Estimated by a model fitted to DFT

Re on Hf's site next to Zr on Hf's site in HfO2 in Pca21 was studied in ML-HSE (remark: shallow levels aren't counted), where its (−3/−2) thermodynamic transition level above the valence band edge equals 5.19 eV. Cl_O-Oᵢ in α-Al₂O₃ was studied in ML-estimated HSE, where its complex binding energy (positive means attraction) for Cl_O[+1] + Oᵢ[+2] -> (Cl_O–Oᵢ)[+3] equals -0.02 eV. Au migration by the interstitial mechanism in SiC in F-43m (3C, charge -1) was studied in surrogate r²SCAN, where its migration barrier equals 1.7 eV.